# Properties predicted by machine learning

Calculations on BaSr4O5 (I4/m) with ML-HSE06, on the structure from r2SCAN+U yield a high-frequency dielectric constant of 3.43.
Calculations on Ca$_2$GeSi$_2$O$_7$ (No. 113) with ML-DFT-HSE06 yield a high-frequency dielectric constant of 2.95.
Calculations on Cu$_2$ThO$_4$ (No. 88) with ML-DFT-HSE06 yield a high-frequency dielectric constant of 5.00.
With ML-HSEsol, we obtain for Ca$_2$In$_4$As$_3$P (No. 156) a high-frequency dielectric constant of 11.2.